Calculated results with some random noise added

Compound; Space group; System; Functional; Remark; Result
monoclinic ZrO₂; -; Mg–C complex (MgZr–CO); approximate HSE06 hybrid DFT; "the host may rearrange around C_O–Mg_Zr(+6); C_O–Mg_Zr(+6) may not be converged"; charge-state transition level (+6/+4) under the CBM 5.49 eV
CaF₂; Fm3̄m; diffusion of interstitial Al, fluorite-type, q=+3; approximate HSE06 hybrid DFT; 2 of the search's elastic bands or relaxations gave no result, which could hide a lower path; 3D migration energy barrier E_m 1.78 eV
diamond cubic Si; -; Sb–As complex (SbSi–AsSi); approximate HSE06 hybrid DFT; -; association energy for n-type limit, E_F = E_c (> 0 is attractive) 0.29 eV
InGaZnO₄; P2/m; Zn–Ga complex (ZnGa–GaZn), compositionally ordered alloy; approximate HSE06 hybrid DFT; -; association energy for neutral pair from neutral constituents (> 0 is attractive) 2.62 eV
rock-salt MgO; -; N–B complex (NO–BMg); approximate HSE06 hybrid DFT; "B_Mg–N_O(+4) has rearranged away from the named sites; B_Mg–N_O(+4) may not be converged"; charge-state transition level (+4/0) referenced to the VBM 1.29 eV
diamond-cubic Ge; Fd3̄m; O–S complex (Oᵢ–S_{Ge}); approximate HSE06 hybrid DFT; -; charge-state transition level (+2/+1) referenced to the VBM -0.19 eV
Si2N2O; Cmc21; O on N's site next to interstitial H; approximate HSE06 hybrid DFT; -; association energy for (O_{N}–Hᵢ)⁰ formed from O_{N}⁺¹ + Hᵢ⁻¹ (> 0 is attractive) 2.91 eV
alpha-Al₂O₃; -; Zn–Ca complex (ZnAl–CaAl); approximate HSE06 hybrid DFT; the host may rearrange around Ca_Al–Zn_Al(+1); charge-state transition level (+1/0) referenced to the VBM 0.57 eV
cubic Sc₂O₃; Ia3̄; Si–Mg complex (SiSc–MgSc); approximate HSE06 hybrid DFT; -; charge-state transition level (+2/+1) referenced to the VBM 0.58 eV
SrTiO₃; I4/mcm; diffusion of interstitial As, tetragonal, q=+3; approximate HSE06 hybrid DFT; At the highest saddle the closed shell isn't the lowest electronic state; 3D migration energy barrier E_m 1.77 eV
YOF; R3̄m; diffusion of interstitial Ti, rhombohedral, q=+2, unpaired electrons: 2; approximate r2SCAN meta-GGA; "1 of the search's elastic bands or relaxations gave no result, which could hide a lower path; r2SCAN's barrier changed by +0.44 eV from the smaller supercell to the larger, so it may not be converged in the cell's size; In r2SCAN the search met a form with two or more host atoms on other elements' sites, 3.8 eV under the path's top"; migration barrier in the (0 0 1) plane 4.43 eV
cubic Y₂O₃; -; H–N complex (Hᵢ–N_{O}); approximate HSE06 hybrid DFT; -; charge-state transition level (0/-2) referenced to the VBM 4.72 eV
alpha-quartz SiO2; P3221; Al on Si's site next to F on O's site; approximate HSE06 hybrid DFT; -; association energy for (Al_{Si}–F_{O})⁰ formed from Al_{Si}⁻¹ + F_{O}⁺¹ (> 0 is attractive) 2.03 eV
β-Ga₂O₃; C2/m; N–Be complex (NO–BeGa); approximate HSE06 hybrid DFT; "Be_Ga–N_O(+6) has rearranged away from the named sites; the host may rearrange around Be_Ga–N_O(+6); Be_Ga–N_O(+6) may not be converged; Be_Ga–N_O(+4) has rearranged away from the named sites; Be_Ga–N_O(+4) may not be converged; the host may rearrange around Be_Ga–N_O(+4)"; charge-state transition level (+6/+4) referenced to the VBM 0.47 eV
HfSiO4; I41/amd; Si on Hf's site next to interstitial H; approximate HSE06 hybrid DFT; -; association energy for (Si_{Hf}–Hᵢ)⁺² formed from Si_{Hf}⁺¹ + Hᵢ⁺¹ (> 0 is attractive) 0.99 eV
monoclinic HfO2; P21/c; Ta on Hf's site next to interstitial N; approximate HSE06 hybrid DFT; Ta_Hf–N_i can rearrange into a lower defect; charge-state transition level (+2/0) referenced to the VBM 1.8 eV